compound	method	remark	unrelaxed work of separation [J m⁻²]
HfO2–Sr3Ir interface	ML-r2SCAN	a learned potential made the glass	2.4